Machine-learning estimates, not calculations

| Formula | Functional | Remark | Work of separation [J/m²] |
|---|---|---|---|
| tetragonal molybdenum disilicide (101)/rhombohedral barium hexafluorogermanate (11-20) interface | surrogate r2SCAN+rVV10 | this method failed a lab check: work of separation | 0.71 |